Properties predicted by machine learning (not calculations):

With ML-r²SCAN, we obtain for melt-quenched amorphous Fe$_{0.63}$B$_{0.18}$Ta$_{0.12}$C$_{0.07}$ (remark: a learned potential made the glass) a density (d) of 9.08 g/cm^3.
Calculations on glassy Se$_{0.42}$Sb$_{0.31}$S$_{0.21}$Ge$_{0.06}$ with ML-r²SCAN+rVV10 (remark: a learned potential made the glass) yield a density (d) of 4.62 g/cm^3.